Compound  Symmetry  Case  Theory  Remark  Result
melt-quenched amorphous 91.3SiO2-8.7Sc2O3 (mol%)  -  -  ML-r²SCAN  a learned potential made the glass  energy of formation -3.01 eV atom⁻¹
potassium iridium arsenide KIr2As2  I4/mmm, #139  -  ML-r²SCAN  -  intrinsic resistivity at 300 K 28.5 uOhm cm
interface of KTaxNb1−xO3 (x = 0.5) with BaxCa1−xTiO3 (x = 0.5), (001) orientation, at the in-plane lattice constant of Sr0.5Pb0.5Sn0.75Ti0.25O3  -  -  an ML model of a dielectric-dependent hybrid + SOC  this method failed a lab check  valence band step from Ba0.5Ca0.5TiO3 to KTa0.5Nb0.5O3 -0.15 eV
intermetallic Ti15Mn12Cr2W  P4/mmm, #123  -  ML-GGA-PBEsol  -  intrinsic resistivity at 300 K 45.3 uOhm cm
strontium magnesium nickel fluoride SrMgNiF6  C2, #5  -  ML-HSE06  -  estimated Eg 6.54 eV
intermetallic Sc4RhPd  Pnnm, #58  -  ML-r²SCAN  -  bulk modulus 87 GPa
cesium protactinium oxide CsPaO3  Fd-3m, #227  -  ML-r²SCAN  -  mh 1.26 m₀
Zn2V2O7  Fd-3m  -  ML-r²SCAN  -  mh 1.88 m₀
hafnium tantalum rhenium boride Hf8Ta3Re21B8  P-1, #2  -  ML-r²SCAN  -  estimated Eg 0.00 eV
R-3m KHoS2(0001) on C2/m Al2O3(100)  -  -  ML-r2SCAN+rVV10 with HSE06 band edges  4f levels left out  valence band step from Al2O3 to KHoS2 5.22 eV
potassium cadmium arsenide KCdAs  P4/nmm, #129  (112) surface  ML-r2SCAN+rVV10  -  surface energy per unit area 0.51 J m⁻²
interface between Ba(110) and Si-ended Mo3Si(110)  -  -  ML-r2SCAN+rVV10  this method failed a lab check  W_sep 1.90 J m⁻²
amorphous As16Ge5Se79  -  -  ML-r2SCAN+D3  a learned potential made the glass  energy of formation 0.00 eV atom⁻¹
B2AlSb3  I-4m2  Zn on Al's site  ML-HSE06  further charges may be stable  acceptor ionization energy (0/−) 0.01 eV
NiAl/Si(001) metal-semiconductor junction, with In segregated at the interface  -  -  ML-r²SCAN  -  interface energy per unit area 1.21 J m⁻²
melt-quenched amorphous Hf0.6Si0.27W0.13O0.852N0.852  -  -  ML-r²SCAN  a learned potential made the glass  static dielectric constant ε0 18.4
NaCuHfSe2S  Cmcm, #63  -  ML-r²SCAN  without LO-TO splitting  ω_max(Γ) 292 cm^-1
lanthanum vanadium oxide LaV3O9  C2221, #20  -  ML-r²SCAN  -  high-frequency dielectric constant ε∞ (r2SCAN) 3.66
intermetallic Rh13Al3  P4/mmm, #123  -  ML-r2SCAN, quasi-harmonic to first order  -  αV/3 at 300 K (r2SCAN) 9.0 ppm/°C
Ag2CdSnTe3Se  Cm, #8  -  ML-r2SCAN+rVV10  -  mh 0.46 m₀
NiB/diamond(111) metal-semiconductor junction  -  -  ML-r2SCAN with HSE06 band edges  this method failed a lab check  Schottky barrier Φn 4.49 eV
intermetallic AgScIn3  Pn-3, #201  -  ML-HSE06  -  estimated Eg 0.00 eV
cesium cobalt oxide Cs2CoO2  Ibam, #72  -  ML-r2SCAN+rVV10 and HSE06  -  εs 10.2
radium yttrium fluoride RaY2F8  C2/m, #12  -  ML-r²SCAN  -  electronic dielectric constant 2.48